# Approximate values from a learned model for possibly hypothetical materials (not simulated directly)

We ran ML-r²SCAN+rVV10 on a-Se₀.₄₃Ge₀.₃₂Sb₀.₂₅ (remark: a learned potential made the glass) and found that its formation energy relative to the pure elements is -0.07 eV/atom.
We ran ML-r²SCAN+rVV10 on a-Hf₀.₉₁B₀.₀₉Ox (remark: a learned potential made the glass) and found that its formation energy relative to the pure elements is -3.64 eV/atom.
When a-Ba₀.₄₈Si₀.₃₁Te₀.₂₁O₁.₅₂ is calculated with ML-r²SCAN+rVV10 (remark: a learned potential made the glass), the formation energy relative to the pure elements is -2.74 eV/atom.
When a-Si₀.₇₇Zr₀.₁₃B₀.₁Ox is calculated with ML-r²SCAN+rVV10 (remark: a learned potential made the glass), the formation energy relative to the pure elements is -3.00 eV/atom.
We ran ML-r²SCAN+rVV10 on amorphous B55Hf45 oxide (remark: a learned potential made the glass) and found that its formation energy relative to the pure elements is -3.12 eV/atom.
We ran ML-r²SCAN+rVV10 on a-Te₀.₅₅Se₀.₂₄Ga₀.₂₁ (remark: a learned potential made the glass) and found that its formation energy relative to the pure elements is -0.20 eV/atom.
When a-B₀.₇₁Al₀.₁₈Zr₀.₁₁O₁.₅₅ is calculated with ML-r²SCAN+rVV10 (remark: a learned potential made the glass), the formation energy relative to the pure elements is -2.78 eV/atom.
We ran ML-r²SCAN+rVV10 on a-Hf₀.₆₃Zr₀.₂₃Al₀.₁₄O₁.₉₃ (remark: a learned potential made the glass) and found that its formation energy relative to the pure elements is -3.66 eV/atom.
When a-As₀.₄₅Se₀.₃₆Te₀.₁₉ is calculated with ML-r²SCAN+rVV10 (remark: a learned potential made the glass), the formation energy relative to the pure elements is 0.03 eV/atom.
When amorphous Ge28Sn18Se54 is calculated with ML-r²SCAN+rVV10 (remark: a learned potential made the glass), the formation energy relative to the pure elements is -0.23 eV/atom.
When a-Ge₀.₅₄Se₀.₂₉Sb₀.₁₇ is calculated with ML-r²SCAN+rVV10 (remark: a learned potential made the glass), the formation energy relative to the pure elements is 0.01 eV/atom.
When a-Se₀.₆Ga₀.₃₄Ba₀.₀₆ is calculated with ML-r²SCAN+rVV10 (remark: a learned potential made the glass), the formation energy relative to the pure elements is -0.69 eV/atom.
When amorphous Ge37In10Se53 is calculated with ML-r²SCAN+rVV10 (remark: a learned potential made the glass), the formation energy relative to the pure elements is -0.22 eV/atom.
We ran ML-r²SCAN+rVV10 on a-Ba₀.₆Si₀.₄O₁.₄ (remark: a learned potential made the glass) and found that its formation energy relative to the pure elements is -3.19 eV/atom.
We ran ML-r²SCAN+rVV10 on amorphous As27Ge8Se65 (remark: a learned potential made the glass) and found that its formation energy relative to the pure elements is -0.07 eV/atom.
When a-Ni₀.₄₆H₀.₃₃Al₀.₂₁ (density 1.816 g/cm³) is calculated with ML-r²SCAN+rVV10 (remark: a learned potential made the glass), the formation energy relative to the pure elements is -0.13 eV/atom.